Machine-learning estimates, not calculations

Compound; Method; Remark; Work of separation per unit area [J/m2]
As (0001) grown on tetragonal YSi₂ (103); estimated r²SCAN+rVV10; -; 0.66
ThRh₃ (111) grown on SrMg₂Bi₂ (0001); estimated r²SCAN+rVV10; this method failed a lab check: work of separation; 1.94
Ti₂O (0001) grown on SiO₂ (101) (P4₁2₁2); estimated r²SCAN+rVV10; this method failed a lab check: work of separation; 3.51
TiIr₃ (111) grown on LaZn (110); estimated r²SCAN+rVV10; -; 3.53
LaRu₂ (111) grown on AlN (0001)B; estimated r²SCAN+rVV10; this method failed a lab check: work of separation; 2.97
P213 RhSi(110) on I4/mmm Pt2Si(100); estimated r²SCAN+rVV10; -; 2.89
Fe₂B (101) grown on Sr₂Nb₅O₉ (001); estimated r²SCAN+rVV10; -; 2.03
Fm-3m PaAs(100) on Fm-3m TaN(100); estimated r²SCAN+rVV10; -; 1.82
Im-3m Mo(100) on P63/mcm Mn5Ge3(10-10); estimated r²SCAN+rVV10; -; 3.6
Co₂Si (101) grown on Pt₂Si (112); estimated r²SCAN+rVV10; -; 3.52
TmMg (100) grown on Al (100); estimated r²SCAN+rVV10; -; 2.47
NaN₃ (011̄2) grown on SrWO₄ (001); estimated r²SCAN+rVV10; -; 0.5